These calculated values have been blurred a little, so none is exact

approximate DFT-HSE06 run on sapphire (Al₂O₃), Ge–Mg complex (Ge_Al–Mg_Al) (remark: some electrons of Ge_Al–Mg_Al(-3) may be the host's own) finished: binding energy (positive if they attract) (Ge_Al(-2) + Mg_Al(-1) → Ge_Al–Mg_Al(-3)) = -0.69 eV
approximate DFT-HSE06 run on wurtzite AlN (P63mc), Hf on Al's site next to Hf on Al's site finished: binding energy (positive if they attract) (Fermi level at the conduction band's bottom) = 1.52 eV
approximate DFT-HSE06 run on 4H-SiC (P63mc), Mg on Si's site next to Ti on Si's site finished: transition level above valence band (0/-1) = 0.74 eV
approximate DFT-HSE06 run on HfO2 (Pca21), N on O's site next to Sr on Hf's site finished: binding energy (positive if they attract) (N_O(-1) + Sr_Hf(-2) → N_O–Sr_Hf(-3)) = -0.54 eV
approximate DFT-HSE06 run on wurtzite GaN (No. 186), C–Zn complex (C_N–Zn_Ga) finished: binding energy (positive if they attract) (C_N(0) + Zn_Ga(-1) → C_N–Zn_Ga(-1)) = 0.5 eV
approximate DFT-HSE06 run on monoclinic ZrO₂ (No. 14), F–Y complex (F_O–Y_Zr) finished: binding energy (positive if they attract) (F_O(+1) + Y_Zr(-1) → F_O–Y_Zr(0)) = 0.33 eV
approximate DFT-HSE06 run on ordered Hf₀.₅Zr₀.₅O₂ (No. 7), La–Mg complex (La_Zr–Mg_Hf), chemically ordered alloy (remark: the host may rearrange around La_Zr–Mg_Hf(-1); the host may rearrange around Mg_Hf(0)) finished: binding energy (positive if they attract) (La_Zr(-1) + Mg_Hf(0) → La_Zr–Mg_Hf(-1)) = 0.88 eV
approximate DFT-HSE06 run on diamond cubic Si (Fd-3m), Bi on Si's site next to Ga on Si's site finished: binding energy (positive if they attract) (between neutral defects) = 2 eV